Machine-learning estimates, not calculations

When a cubic LaCd (110)/monoclinic Sr2Ru3O10 (10-1) stack is calculated with ML-predicted r2SCAN+rVV10, the work of separation per unit area is 4.8 J m-2.
When a monoclinic Ag2ZnSiS4 (010)/hexagonal LiO (10-10) stack is calculated with ML-predicted r2SCAN+rVV10, the work of separation per unit area is 0.3 J m-2.
When a monoclinic Pd7Se2 (100)/trigonal SnS2 (0001) stack is calculated with ML-predicted r2SCAN+rVV10 (remark: this method failed a lab check: work of separation), the work of separation per unit area is 0.9 J m-2.
When a cubic YSb (100)/monoclinic TiO (20-1) stack is calculated with ML-predicted r2SCAN+rVV10, the work of separation per unit area is 1.2 J m-2.
We ran ML-predicted r2SCAN+rVV10 on a hexagonal Ti3SiC2 (0001)/cubic Rb2O (111) stack (remark: this method failed a lab check: work of separation) and found that its work of separation per unit area is 0.7 J m-2.
When a hexagonal Tl (0001)/tetragonal GdVO4 (110) stack is calculated with ML-predicted r2SCAN+rVV10 (remark: this method failed a lab check: work of separation), the work of separation per unit area is 0.5 J m-2.
We ran ML-predicted r2SCAN+rVV10 on P6/mmm YCu5(11-21) on C2/c Cu6Sn5(110) and found that its work of separation per unit area is 2.5 J m-2.
We ran ML-predicted r2SCAN+rVV10 on a tetragonal HfO2 (001)/rhombohedral MgCN2 (01-12) stack and found that its work of separation per unit area is 0.9 J m-2.
We ran ML-predicted r2SCAN+rVV10 on a cubic ZnS (110)/monoclinic InNbO4 (110) stack and found that its work of separation per unit area is 1.2 J m-2.
We ran ML-predicted r2SCAN+rVV10 on a hexagonal ZrNi3 (10-10)/rhombohedral Sr2NBr (10-14) stack (remark: this method failed a lab check: work of separation) and found that its work of separation per unit area is 1.7 J m-2.
We ran ML-predicted r2SCAN+rVV10 on Fd-3m HfW2(111) on Fm-3m Al(100) and found that its work of separation per unit area is 4.8 J m-2.
We ran ML-predicted r2SCAN+rVV10 on a hexagonal Ti2AlN (0001)/cubic TmIn3 (110) stack and found that its work of separation per unit area is 3.1 J m-2.
When an orthorhombic Cu2MgSiS4 (010)/orthorhombic CsCuO (110) stack is calculated with ML-predicted r2SCAN+rVV10, the work of separation per unit area is 0.3 J m-2.
We ran ML-predicted r2SCAN+rVV10 on a hexagonal MoP (10-10)/cubic RhSi (100) stack and found that its work of separation per unit area is 2.5 J m-2.
When a cubic TiRu (111)/tetragonal NbGa3 (112) stack is calculated with ML-predicted r2SCAN+rVV10, the work of separation per unit area is 3.9 J m-2.
We ran ML-predicted r2SCAN+rVV10 on a rhombohedral KNdS2 (10-14)/orthorhombic Sr2In2O5 (100) stack and found that its work of separation per unit area is 1.2 J m-2.
When a cubic Rh (100)/rhombohedral RbSmO2 (10-14) stack is calculated with ML-predicted r2SCAN+rVV10 (remark: this method failed a lab check: work of separation), the work of separation per unit area is 1.3 J m-2.
When a cubic Fe3Al (110)/hexagonal InGaO3 (0001) stack is calculated with ML-predicted r2SCAN+rVV10 (remark: this method failed a lab check: work of separation), the work of separation per unit area is 2.5 J m-2.
When a cubic DyH2 (111)/trigonal TiTe2 (0001) stack is calculated with ML-predicted r2SCAN+rVV10, the work of separation per unit area is 1.4 J m-2.
We ran ML-predicted r2SCAN+rVV10 on a cubic HoRh (110)/rhombohedral As (0001) stack and found that its work of separation per unit area is 1.9 J m-2.
We ran ML-predicted r2SCAN+rVV10 on a hexagonal Ca5P3O12F (11-20)/tetragonal TlInSe2 (100) stack and found that its work of separation per unit area is 0.4 J m-2.
When a tetragonal BaNb7O9 (001)/tetragonal Mo2B (211) stack is calculated with ML-predicted r2SCAN+rVV10, the work of separation per unit area is 1.9 J m-2.
When a tetragonal ZrAl3 (101)/cubic RuAl (100) stack is calculated with ML-predicted r2SCAN+rVV10, the work of separation per unit area is 5.6 J m-2.
We ran ML-predicted r2SCAN+rVV10 on an orthorhombic Cu2GeTe3 (121)/tetragonal Mo5Ge3 (101) stack and found that its work of separation per unit area is 2.5 J m-2.
When a cubic Sc3InN (100)/monoclinic Ta2Se3 (10-1) stack is calculated with ML-predicted r2SCAN+rVV10, the work of separation per unit area is 1.5 J m-2.
When an orthorhombic WTe2 (001)/hexagonal ThNi2 (0001) stack is calculated with ML-predicted r2SCAN+rVV10, the work of separation per unit area is 1.4 J m-2.
When a cubic Li (100)/cubic Ag (100) stack is calculated with ML-predicted r2SCAN+rVV10, the work of separation per unit area is 1.8 J m-2.
We ran ML-predicted r2SCAN+rVV10 on an orthorhombic TaNi3 (100)/orthorhombic AuSn4 (001) stack and found that its work of separation per unit area is 2.6 J m-2.
When Fm-3m YN(100) on Cmcm KCuO2(010) is calculated with ML-predicted r2SCAN+rVV10, the work of separation per unit area is 0.6 J m-2.
When a hexagonal Pd2Ge (11-21)/orthorhombic Ag3Sn (001) stack is calculated with ML-predicted r2SCAN+rVV10, the work of separation per unit area is 2.1 J m-2.
We ran ML-predicted r2SCAN+rVV10 on a tetragonal NbPd3 (001)/tetragonal ZrAl3 (101) stack and found that its work of separation per unit area is 4 J m-2.
We ran ML-predicted r2SCAN+rVV10 on a cubic YNi2 (100)/orthorhombic ScGe (001) stack and found that its work of separation per unit area is 2.6 J m-2.